Estimates, from a fitted model

Columns: ML-estimated energy gap [eV]; ML-estimated formation enthalpy [eV/atom]; ML-estimated shear modulus [GPa]; ML-estimated Debye temperature [kelvin]; ML-estimated bulk modulus B [GPa]
calcium manganese osmium oxide Ca$_{2}$MnOsO$_{6}$ | 0.52, -2.31, 60, 440, 158
Co2 Ge1 Se4 | 0.80, -0.39, 33.0, 260, 66
gadolinium indium oxide GdIn$_{3}$O$_{6}$ | 3.29, -2.39, 62, 400, 163
La4.8Pr0.2Cu6O4S7 (Imma) | 2.15, -2.02, 41.8, 310, 84
potassium titanium sulfide KTiS$_{4}$ | 1.70, -1.17, 12.9, 250, 23.9
TiS$_{1.8}$O$_{0.2}$ | 0.56, -1.57, 30.4, 340, 53
Zn0.04Cd0.96P2 | 2.03, -0.21, 27.5, 310, 56
CdSe$_{0.14}$S$_{0.86}$ | 2.23, -0.77, 17.8, 210, 60